Surrogate-model predictions (not simulated directly)

Compound  Space group  Theory  Highest figure of merit for piezoelectric energy harvesting [GPa]
trigonal CsHgBr3  P3121  ML-r2SCAN+rVV10 and r2SCAN  0.18
orthorhombic Sm5Y3O12  I212121  ML-r2SCAN  0.00
monoclinic Au2ZnSiTe2Se2  C2  ML-r2SCAN  0.50
K2CoSiO4  Cmc21  ML-r2SCAN+U and HSE06  0.79
orthorhombic Ba2ZnSbP  Cmc21  ML-r2SCAN+rVV10 and r2SCAN  0.60
trigonal BaCoTeO6  P312  ML-r2SCAN+U and HSE06  2.05
monoclinic Li2Ga2Te3Se  C2  ML-r2SCAN+rVV10 and r2SCAN  0.11
rhombohedral Ra4Se3S  R3m  ML-r2SCAN  0.09
hexagonal CsAs4P3  P-62m  ML-r2SCAN+rVV10 and r2SCAN  0.20
cubic Mg3Ga7O13I  F-43c  ML-r2SCAN+U and HSE06  1.03
orthorhombic Cu3NbSe2S2  Cmm2  ML-r2SCAN  0.46
orthorhombic Ba4Te3S  Pmn21  ML-r2SCAN+rVV10 and r2SCAN  0.21
tetragonal Ag2HgGeS4  I-42m  ML-r2SCAN  2.64
Ba2Si5N8  Pmn21  ML-r2SCAN  0.33
orthorhombic ZnGaTeS  I212121  ML-r2SCAN  0.09
monoclinic AcVCdNi3O8  C2  ML-r2SCAN  5.66
trigonal SrSnTeO6  P312  ML-r2SCAN  0.67
orthorhombic CaLu4S3N4O  Amm2  ML-r2SCAN  1.16
tetragonal Ga2SbAs  I-42d  ML-r2SCAN+rVV10 and r2SCAN  0.48
Ca6Zn2CdSe9  Pm  ML-r2SCAN  1.30
monoclinic Ag2CdSiTe2S2  P21  ML-r2SCAN  0.99
monoclinic Ra3SrMg4F16  Cm  ML-r2SCAN  5.90
tetragonal dicalcium magnesium disilicate  P-421m  ML-PBEsol+U  0.55
huntite-type holmium aluminium borate  -  ML-r2SCAN  23.80
orthorhombic Cu3PSe3S  Pmn21  ML-r2SCAN+U and HSE06  0.16
LiVWO6  Cm  ML-r2SCAN  17.16
half-Heusler HoNiSb  -  ML-r2SCAN  0.88
tetragonal Lu5In3O12  I-42m  ML-r2SCAN  0.16
tetragonal Sc2VO4(AsO4)  I-4m2  ML-r2SCAN  0.80
triclinic Sb4VO12  P1  ML-r2SCAN+U and HSE06  2.70
orthorhombic Ba20BeBiSb9As4  Cmc21  ML-r2SCAN+rVV10 and r2SCAN  0.29
trigonal CoFeTeO6  P312  ML-r2SCAN+U  0.76